Estimates, from a fitted model

Each compound, then its ML-estimated volume per atom [Å^3]
KZnInTe<sub>3</sub>: 33.7
LaTa<sub>3</sub>Cr: 20.2
TbInSe<sub>4</sub>: 25.1
Na<sub>3</sub>Sn<sub>2</sub>Si<sub>3</sub>P<sub>6</sub>: 22.4